Machine-learning estimates, not calculations

P4/mmm TiAl(101) on I41/amd Mo2N(001) / surrogate r2SCAN+rVV10 / separation work: 3.59 J m⁻²
Cmcm LaRh(001) on Pm-3n V3Ge(111) / surrogate r2SCAN+rVV10 / separation work: 3.16 J m⁻²
Fm-3m TbTe(100) on Pmmn Cu3Sn(021) / surrogate r2SCAN+rVV10 / separation work: 1.22 J m⁻²
rhombohedral PdCoO2(01-12) on an orthorhombic NiSi(001) substrate / surrogate r2SCAN+rVV10 / separation work: 2.53 J m⁻²
B27-TiB(001) on an antiperovskite Ti3AlN(100) substrate / surrogate r2SCAN+rVV10 / separation work: 5.9 J m⁻²
R-3m Ca2Pt3O8(0001) on P-6m2 InSe(0001) / surrogate r2SCAN+rVV10 / separation work: 0.38 J m⁻²
B2 YAg(100) on a fcc Au(111) substrate / surrogate r2SCAN+rVV10 / separation work: 3.58 J m⁻²
Cmcm ZrTe5(010) on P-3m1 NiTe2(0001) / surrogate r2SCAN+rVV10 / separation work: 0.28 J m⁻²
Hf(0001) on CaF2(111) (fluorite structure) / surrogate r2SCAN+rVV10 (remark: this method failed a lab check: a work of adhesion's change between two substrates) / ideal work of separation (W_sep): 0.68 J m⁻²
P63/mmc Mg(0001) on I41md NbP(103) / surrogate r2SCAN+rVV10 / separation work: 1.81 J m⁻²
fcc Pt(111) on an orthorhombic Ag2BaSnSe4(010) substrate / surrogate r2SCAN+rVV10 (remark: this method failed a lab check: work of separation) / separation work: 1.71 J m⁻²
NiAs-type RhTe(10-10) on a hexagonal YCuO2(11-20) substrate / surrogate r2SCAN+rVV10 (remark: this method failed a lab check: work of separation) / separation work: 0.69 J m⁻²